# Properties predicted by machine learning (not simulated directly)

formula & space group & system & functional & remark & result \\
\hline
sodium yttrium chloride (Na$_{2}$YCl$_{5}$) & Cmcm & - & ML-r²SCAN+rVV10 & - & effective hole mass 2.7 m0 \\
barium zinc fluoride (BaZnF$_{4}$) & P2$_{1}$/c & - & ML-r²SCAN & - & formation energy from the elements -3.4 eV/atom \\
O2 Rh1 Sr8 & C2/m & - & ML-r²SCAN & - & formation energy from the elements -1.0 eV/atom \\
ordered Mg$_{0.5}$Zn$_{0.5}$Se(01-13) slab & P3m1 & from the bulk band edges & ML-HSE06 & - & ionization potential (IP) 6.5 eV \\
ordered W$_{0.875}$Mo$_{0.125}$Se$_{2}$ & P-6m2 & missing Mo atom & ML-HSE06 & further charges may be stable & (0/-) thermodynamic transition level above the valence band edge 0.5 eV \\
film of cubic VN(100) on cubic MgAl$_{2}$O$_{4}$(100), lattice match 2 & - & - & ML-r²SCAN+rVV10 & this method failed a lab check & ideal work of separation (W$_{sep}$) 1.7 J/m2 \\
CaOs electrode on a-ZrO$_{2}$ & - & - & ML-r²SCAN & a learned potential made the glass; this method failed a lab check & WF_eff 3.6 eV \\
Se1 Te2 Zn3 & Cc & Te self-interstitial & ML-r²SCAN with HSE06 band edges & further charges may be stable & (+/0) thermodynamic transition level above the valence band edge 0.4 eV \\
NiAl(110)/Nb$_{2}$O$_{5}$(111) (B-type pentoxide type) interface & - & - & ML-r²SCAN+rVV10 & this method failed a lab check & separation work 1.0 J/m2 \\
amorphous 40.8Al$_{2}$O$_{3}$–47.9TiO$_{2}$–11.3SiO$_{2}$ (mol%) & - & - & ML-r²SCAN with HSE06's shift & a learned potential made the glass; this method failed a lab check & estimated Tauc optical gap 4.3 eV \\
P2 Ra4 S1 & I-42d & - & ML-r²SCAN+rVV10 & without LO-TO splitting & top zone-centre optical mode 209 1/cm \\
ZnIn2SnP4 & I-42m & In and Sn on each other's sites, charge: 0 & ML-r²SCAN & - & E$_{f}$ (close antisite pair) 0.2 eV \\